Surrogate-model predictions

surrogate HSE06 gives Ge on Mo's site next to P on S's site in bulk 2H-MoS2 a binding energy of the complex formed via Ge_Mo(-1) + P_S(-1) → Ge_Mo–P_S(-2) of -0.19 eV.
ML-HSE06 predicts that the Si_In-K_i complex in zinc-blende InP has a binding energy (positive if they attract) (Si_In(+1) + K_i(+1) → Si_In–K_i(+2)) of -0.33 eV.
surrogate HSE06 gives a Sc dopant on a Hf site next to a vanadium interstitial in polar orthorhombic HfO₂ (Pca2₁, no. 29) a binding energy (positive if they attract) (between neutral defects) of 4 eV.
estimated HSE06 gives the B_In-Hf_In pair in bixbyite In2O3 a fixed-charge binding energy (q = +2) of -0.04 eV.
ML-predicted HSE06 predicts that an Y atom occupying a Ga site next to a Cr_i interstitial in hexagonal GaN has an equilibrium binding energy at the valence band's top of 0.23 eV.
ML-estimated HSE06 predicts that a nearest-neighbor pair of an extra, interstitial Li atom and a Ta_Al substitution in alpha-Al2O3 (R-3c) has a binding energy (positive if they attract) (Ta_Al(+2) + Li_i(+1) → Ta_Al–Li_i(+3)) of -0.73 eV.
surrogate HSE06 predicts that substitutional Cl on the O site directly beside K at an interstitial site in C-type Sc2O3 has a binding energy of the complex formed via Cl_O(+1) + K_i(+1) → Cl_O–K_i(+2) of -0.09 eV.
ML-estimated HSE06 predicts that the Si_Hf substitutional defect as a nearest neighbour of Ba substituting for Zr in HfZrO4 (Pc) (an ordered alloy) has a binding energy with pair and constituents neutral of 1.79 eV.
ML-estimated HSE06 gives Sr substituting for Si paired with a H atom at an interstitial site in alpha-quartz SiO2 (P3221) a charge-neutral pair binding energy of 6.11 eV.
ML-estimated HSE06 predicts that Be at an interstitial site adjacent to one F atom in place of a host Te atom in zinc-blende CdTe has a charge-conserving binding energy for F_Te(-1) + Be_i(+2) + e⁻ → F_Te–Be_i(0) of 1.46 eV.
ML-predicted HSE06 gives interstitial O beside an extra, interstitial Co atom in hexagonal La2O3 a binding energy of the pair in charge state -2 of 0.44 eV.
surrogate HSE06 gives a nearest-neighbor pair of a Ta atom occupying an Al site and a Mo atom occupying an Al site in wurtzite AlN a binding energy evaluated at the valence band's top of -2.69 eV.
ML-estimated HSE06 gives Co substituting for Si paired with a N_i interstitial in silicon an energy lowering upon pairing, Co_Si(0) + N_i(+1) → Co_Si–N_i(+1) of 1.04 eV.
ML-HSE06 gives the Cl_O substitutional defect and interstitial Cu on neighbouring sites in wurtzite ZnO a binding energy of the complex formed via Cl_O(+1) + Cu_i(+2) → Cl_O–Cu_i(+3) of -1.02 eV.
estimated HSE06 gives the N_O-Sc_Al complex in rhombohedral LaAlO3 a neutral-state association energy of 0.05 eV.
ML-estimated HSE06 gives Se on the O sublattice and one Li atom in an interstitial position side by side in beta-Ga2O3 (C2/m) a fixed-charge binding energy (q = +1) of 0.07 eV.
surrogate HSE06 gives Al on Ti's site next to P on O's site in anatase TiO2 a binding energy in the neutral charge state of 2.53 eV.
estimated HSE06 gives Ag on Y's site next to Mg on Y's site in cubic Y2O3 (Ia-3) a stabilization energy of the pair in Ag_Y(0) + Mg_Y(0) → Ag_Y–Mg_Y(0) of 0.95 eV.
ML-HSE06 gives the Na interstitial immediately neighbouring an interstitial Si atom in zinc-blende SiGe (an ordered alloy) an energy gain upon Na_i(+1) + Si_i(0) → Na_i–Si_i(+1) of 0.44 eV.
ML-HSE06 predicts that the In_C-C_i pair in C (Fd-3m) has a complex binding energy, In_C(0) + C_i(+1) → In_C–C_i(+1) of 3.74 eV.
ML-predicted HSE06 gives a complex of one In atom in place of a host Ga atom and P occupying one Ga site at nearest-neighbour separation in ZB GaAs a binding energy at E_F = the valence band's top of 0.05 eV.
ML-HSE06 gives oxygen substituting for nitrogen next to a Te_N substitution in orthorhombic Si2N2O a binding energy (positive if they attract) (O_N(-1) + Te_N(+1) → O_N–Te_N(0)) of 1.77 eV.
ML-predicted HSE06 predicts that one Cl atom in place of a host O atom adjacent to the K-on-Cu substitution in cuprite Cu2O has a binding energy (positive if they attract) (Fermi level at the valence band's top) of 0.32 eV.
ML-estimated HSE06 predicts that La on In's site next to Y on In's site in crystalline InGaZnO4, with Ga and Zn ordered in rows has a binding energy (positive if they attract) (La_In(+1) + Y_In(0) → La_In–Y_In(+1)) of 0.12 eV.